Output of a DFT surrogate for real and hypothetical materials (not first-principles results)

When CaY2Te4 (space group Fd-3m) is calculated with ML-r2SCAN meta-GGA, the below-gap reflectance is 0.180.
When Rb4CeRu2Br16 (space group P1) is calculated with ML-HSE06 hybrid DFT, the below-gap reflectance is 0.114.
We ran ML-HSE06 hybrid DFT on manganous nitrate (space group Pa-3) and found that its below-gap reflectance is 0.0508.
We ran ML-HSE06 hybrid DFT on AgSeO2F (space group P21/m) and found that its below-gap reflectance is 0.086.